Estimated by a model fitted to DFT

Q: What does estimated r²SCAN+rVV10 give for I41/amd Mo2N(001) on Pm-3m TiRu(110)?
A: The ideal work of separation is 4.15 J/m^2.

Q: What does estimated r²SCAN+rVV10 give for cubic thorium monoselenide (100) covered by rhombohedral nickel subsulfide (01-12)?
A: The ideal work of separation is 2.42 J/m^2.

Q: What does estimated r²SCAN+rVV10 give for orthorhombic scandium(III) telluride (001) covered by cubic ScPt3 (100) (remark: this method failed a lab check: work of separation)?
A: The ideal work of separation is 1.79 J/m^2.

Q: What does estimated r²SCAN+rVV10 give for orthorhombic ruthenium diboride (100) covered by tetragonal CoPt (100)?
A: The ideal work of separation is 3.75 J/m^2.